Estimates for ideal, clean interfaces

Calculations on ThOSe(001) covered by BiSe2(100) with ML-estimated r2SCAN+rVV10 yield an ideal work of separation of 0.55 J/m2.
With ML-estimated r2SCAN+rVV10, we obtain for PtF4(100) covered by NbRh3(111) (remark: this method failed a lab check: work of separation) an ideal work of separation of 2.49 J/m2.
With ML-estimated r2SCAN+rVV10, we obtain for Fd-3m MgCu2(100) on P-31m CdAs2O6(10-12) (remark: this method failed a lab check: work of separation) an ideal work of separation of 2.84 J/m2.
With ML-estimated r2SCAN+rVV10, we obtain for P6/mmm CoSn(10-10) on Fm-3m YP(100) an ideal work of separation of 1.93 J/m2.
Calculations on Ti3AlN(110) covered by PrH2(110) with ML-estimated r2SCAN+rVV10 yield an ideal work of separation of 2.56 J/m2.
With ML-estimated r2SCAN+rVV10, we obtain for AlB2-type YSi2(10-10) covered by PtSn(10-11) an ideal work of separation of 2.67 J/m2.
Calculations on SrY2O4(001) covered by Nb2Se3(10-1) with ML-estimated r2SCAN+rVV10 (remark: this method failed a lab check: work of separation) yield an ideal work of separation of 1.5 J/m2.
With ML-estimated r2SCAN+rVV10, we obtain for MgSiAs2(110) covered by Cs2S(001) an ideal work of separation of 0.55 J/m2.
With ML-estimated r2SCAN+rVV10, we obtain for Ti3SiC2(0001) covered by ScPt3(111) an ideal work of separation of 5.03 J/m2.
With ML-estimated r2SCAN+rVV10, we obtain for Pm-3m ThRh3(100) on Cmcm TiSi2(010) an ideal work of separation of 5.66 J/m2.
With ML-estimated r2SCAN+rVV10, we obtain for tetragonal GeO2(110) covered by NbSe2(0001) (remark: this method failed a lab check: work of separation) an ideal work of separation of 0.32 J/m2.
With ML-estimated r2SCAN+rVV10, we obtain for RuTe2(100) covered by Cr(100) (remark: this method failed a lab check: work of separation) an ideal work of separation of 1.93 J/m2.
Calculations on KMgF3(110) covered by Pt(110) with ML-estimated r2SCAN+rVV10 (remark: this method failed a lab check: work of separation) yield an ideal work of separation of 0.74 J/m2.
Calculations on TaO2(101) covered by Pd2Ge(11-21) with ML-estimated r2SCAN+rVV10 yield an ideal work of separation of 2 J/m2.
With ML-estimated r2SCAN+rVV10, we obtain for Ti3B4(001) covered by Mo3Al2C(110) an ideal work of separation of 3.8 J/m2.
With ML-estimated r2SCAN+rVV10, we obtain for Pt(111) covered by ZrRu(100) an ideal work of separation of 5.57 J/m2.